Approximate values from a learned model for real and hypothetical materials (not first-principles results).

Q: What does ML-r2SCAN+rVV10 with HSE06 band edges give for Cu(001) on a pseudobrookite-structured Ta3N5(110) substrate?
A: The electron barrier height is 0.36 eV.

Task: estimate the ML-r2SCAN+rVV10 result for the (110) surface of NH4ZnF3 (P-4m2).
Answer: valence band maximum below the vacuum level 7.78 eV

Task: estimate the ML-r2SCAN+rVV10 result for the (110) face of Pd9SnGe2 (P4/mmm).
Answer: electron work function 4.58 eV

Task: estimate the ML-r²SCAN result for Eu10Ti12Si5Sb5 (Imm2).
Answer: ω_p 0.99 eV

Task: estimate the ML-HSE06 result for Ir2SiO6 (P42/mnm).
Answer: predicted band gap 0.58 eV

Task: estimate the ML-r2SCAN with HSE06 band edges result for an oxygen-on-calcium antisite in Ca2PuO5 (C2/c) (remark: further charges may be stable).
Answer: (0/−1) charge transition level above the VBM 1.60 eV

Q: What does ML-r²SCAN give for Ba8Hf8O23(O2) (Pmmm)?
A: The predicted band gap is 3.55 eV.

Q: What does ML-r2SCAN+rVV10 give for melt-quenched amorphous SiO2-Al2O3-La2O3-ZrO2 (molar ratio 57.7:16:12.2:14.1) (remark: a learned potential made the glass)?
A: The Young's modulus is 85 GPa.

Q: What does ML-r2SCAN+rVV10 give for Li2Tl2GeTe4 (Fmm2)?
A: The m_e* is 0.36 m_0.

Task: estimate the ML-r²SCAN result for Au2InSb (Pm).
Answer: G 18.5 GPa

Q: What does ML-r2SCAN+rVV10 give for the (111) face of ordered Ba0.25Sr0.75AgBi (C2/m)?
A: The electron work function is 3.21 eV.

Q: What does ML-HSEsol give for ordered Ti0.25Hf0.75O2 (Ia-3)?
A: The electronic dielectric constant is 4.91.

Q: What does ML-r2SCAN with HSE06 band edges give for a gold-on-aluminum antisite in Hf3AlAuN6 (P3m1) (at the allowed chemical potentials that minimize its formation energy) (remark: further charges may be stable)?
A: The midgap formation energy is 3.47 eV.

Task: estimate the ML-r2SCAN with HSE06 band edges result for a silicon-on-phosphorus antisite in MgSiP2 (Pna21) (remark: further charges may be stable).
Answer: (0/−1) charge transition level above the VBM 1.16 eV

Q: What does ML-r2SCAN+rVV10 give for Pm-3m NiAl(110) on Fm-3m YP(100) (remark: this method failed a lab check)?
A: The ideal work of separation is 1.57 J/m2.

Task: estimate the ML-r2SCAN on a learned potential's paths result for migration of the nitrogen interstitial in B2CN (Amm2) (path: the easiest).
Answer: barrier height for migration 1.15 eV